These calculated values have been blurred a little, so none is exact.

Using approximate HSE, we find that the binding energy Eb (positive if bound) for neutral defects for a Ga-on-Zn antisite paired with Li replacing Zn (GaZn–LiZn) in indium gallium zinc oxide (P2/m, monoclinic, an ordered alloy) is about 2.78 eV.
Within the approximate HSE approximation, the binding energy Eb (positive if bound) for neutral defects for Al on Si's site next to interstitial H in 3C-SiC (F-43m) (remark: Al_Si(0) may not be converged) takes the value 3.2 eV.
Approximate HSE puts the binding energy Eb (positive if bound) for neutral defects for B replacing Ga paired with the H interstitial (B_Ga–Hᵢ) in gallium(III) arsenide at 0.37 eV.
Question: For B replacing Si paired with N replacing C (BSi–NC) in 4H-carborundum, what is the binding energy Eb (positive if bound) for neutral defects in approximate HSE? Answer: about 3.58 eV.
Within the approximate HSE approximation, the binding energy Eb (positive if bound) for neutral defects for S on Ge's site next to Si on Ge's site in diamond-cubic Ge (Fd-3m) takes the value about 0.37 eV.
Question: For Hf replacing Ge paired with N replacing O (HfGe–NO) in quartz-type germanium oxide, what is the binding energy Eb (positive if bound) for neutral defects in approximate HSE? Answer: about -0.53 eV.
Entry for F replacing O paired with N replacing O (FO–NO) in indium gallium zinc oxide (P2/m, monoclinic, an ordered alloy): approximate HSE binding energy Eb (positive if bound) for neutral defects = about 1.31 eV.
Entry for O replacing Se paired with P replacing Se (OSe–PSe) in 2H-tungsten(IV) selenide (P6₃/mmc, hexagonal): approximate HSE binding energy Eb (positive if bound) for neutral defects = about 0.0 eV.
